Approximate values from a learned model for materials that may not exist:

V₂Te₆P₅O₉ (Amm2, orthorhombic), T = 300 K
functional: ML-r2SCAN+U
lattice thermal conductivity κ_pure of isotopically pure material: 2.19 W m-1 K-1

monolayer TiS3 on Cu3Au(111)
functional: ML-r2SCAN+rVV10 with HSE06 band edges
remark: this method failed a lab check
Schottky barrier height for electrons: 0.19 eV

Al₂PS (R3̄m, rhombohedral)
functional: ML-r2SCAN, quasi-harmonic to first order
mean linear thermal expansion coefficient at 300 K from r2SCAN: 10.2 ppm/K

Ti₂O₉P₂ (P1̄, triclinic)
functional: ML-r2SCANh
clamped-ion dielectric permittivity ε(∞): 3.30

Nb2O5 (C2/c)
functional: ML-r2SCAN
average lattice thermal conductivity κ_L at 300 K without isotope scattering (Boltzmann transport equation, r2SCAN): 7.0 W m-1 K-1

Ag₅₀Zr₂₂Ge₂₈ glass (at.%)
functional: ML-r2SCAN with HSE06's shift
remark: a learned potential made the glass; this method failed a lab check
predicted E_g (Tauc): 1.95 eV

hexagonal NiSb(101̄0)/thortveitite-type In₂Si₂O₇(110) stack
functional: ML-r2SCAN+rVV10
remark: this method failed a lab check
separation work: 0.51 J/m^2

Pt5Cu5Au2 (C2/m)
functional: ML-r2SCAN
bare plasma frequency ω_pl: 5.00 eV

a-Ti₀.₇Y₀.₃O₁.₈₅ in contact with GaN
functional: ML-r2SCAN with hybrid band edges
remark: a learned potential made the glass; this method failed a lab check
conduction band discontinuity (Ti₀.₇Y₀.₃O₁.₈₅ relative to GaN): 0.83 eV

Zr solute in Al at 750 K
functional: ML-r2SCAN
free energy of grain boundary segregation: -0.43 eV

Ti₂YSb (P4₂/mcm, tetragonal), (110) face
functional: ML-r2SCAN
workfunction: 3.30 eV

MnSrO₃ (Pnma, orthorhombic)
functional: ML-r2SCAN
remark: without LO-TO splitting
highest-frequency Γ mode without LO–TO splitting: 753 cm^-1

In₃KSi₂Te₄S₂ (P6₃mc, hexagonal)
functional: ML-r2SCAN+rVV10
G-modulus: 11.7 GPa

Hf3W4Os3 (P-3m1), (10-12) surface
functional: ML-r2SCAN
r²SCAN adsorption energy of OH: -2.17 eV

amorphous Ta87Nb9Sc4 oxide
functional: ML-r2SCAN
remark: a learned potential made the glass
ε_s: 19.5

interface between largely disordered Ni₃Zr and a-ZrO₂, interfacial oxygen 4.5 nm⁻²
functional: ML-r2SCAN
remark: a learned potential made the glass; this method failed a lab check
effective work function (EWF): 3.92 eV